ML-r2SCAN with HSE06 band edges gives a film of ZrNi on O-terminated diamond(111) (remark: this method failed a lab check) a Schottky barrier Φ_n of 3.73 eV.
ML-r2SCAN with HSE06 band edges gives interstitial O in Na2ScInO4 [P2/m] (in the growth that favours it most) (remark: further charges may be stable) a formation energy (E_F = E_g/2) of 2.41 eV.